Rough figures, taken from calculations and perturbed at random

| crystal | space group | system | theory | remark | result |
|---|---|---|---|---|---|
| alpha-quartz SiO2 | P3221 | C atom occupying an O site next to a Hf_Si substitution | approximate HSE06 | C_O–Hf_Si(+2) may not be converged; the host may rearrange around C_O–Hf_Si(+2) | defect-pair binding energy for C_O(+2) + Hf_Si(0) → C_O–Hf_Si(+2) 1.23 eV |
| 4H-SiC | - | single P atom replacing C immediately neighbouring Ti at a site normally held by Si | approximate HSE06 | - | binding energy (positive if they attract) (between neutral defects) 0.99 eV |